Values estimated by a neural network for materials that may not exist (not first-principles results)

monolayer MoSi2N4 on Co(10-10) | ML-r2SCAN+rVV10 with HSE06 band edges (remark: this method failed a lab check) | n-type barrier height 0.0 eV
monolayer ZrS2 on NbC(100) | ML-r2SCAN+rVV10 with HSE06 band edges (remark: this method failed a lab check) | n-type barrier height 0.3 eV
monolayer PtSe2 on Y(10-10) | ML-r2SCAN+rVV10 with HSE06 band edges (remark: this method failed a lab check) | n-type barrier height 1.5 eV
Tl(10-10)–MoSi2N4 monolayer interface | ML-r2SCAN+rVV10 with HSE06 band edges (remark: this method failed a lab check) | n-type barrier height 0.1 eV
Y(10-10)–GaS monolayer interface | ML-r2SCAN+rVV10 with HSE06 band edges (remark: this method failed a lab check) | n-type barrier height 1.7 eV
Ta(111)–GaSe monolayer interface | ML-r2SCAN+rVV10 with HSE06 band edges (remark: this method failed a lab check) | n-type barrier height 1.8 eV
RuAl(110)–HfS2 monolayer interface | ML-r2SCAN+rVV10 with HSE06 band edges (remark: this method failed a lab check) | n-type barrier height 0.5 eV
Ta2Se–α-In2Se3 monolayer (octahedral In down) interface | ML-r2SCAN+rVV10 with HSE06 band edges (remark: this method failed a lab check) | n-type barrier height -0.4 eV
monolayer Bi2Se3 on Ru(11-20) | ML-r2SCAN+rVV10 with HSE06 band edges (remark: this method failed a lab check) | n-type barrier height -0.4 eV
ZrN(100)–SnO monolayer interface | ML-r2SCAN+rVV10 with HSE06 band edges (remark: this method failed a lab check) | n-type barrier height 1.1 eV
monolayer InSe on NbN(100) | ML-r2SCAN+rVV10 with HSE06 band edges (remark: this method failed a lab check) | n-type barrier height 0.3 eV
monolayer MoSSe (Se side down) on Ru(10-11) | ML-r2SCAN+rVV10 with HSE06 band edges (remark: this method failed a lab check) | n-type barrier height 1.0 eV
Td-MoTe2–WSi2N4 monolayer interface | ML-r2SCAN+rVV10 with HSE06 band edges (remark: this method failed a lab check) | n-type barrier height 1.7 eV
monolayer antimonene on Mg(0001) | ML-r2SCAN+rVV10 with HSE06 band edges (remark: this method failed a lab check) | n-type barrier height 0.7 eV
Bi(01-12)–Sb2Te3 monolayer interface | ML-r2SCAN+rVV10 with HSE06 band edges (remark: this method failed a lab check) | n-type barrier height -0.2 eV
Pb(110)–Bi2Te3 monolayer interface | ML-r2SCAN+rVV10 with HSE06 band edges (remark: this method failed a lab check) | n-type barrier height -0.8 eV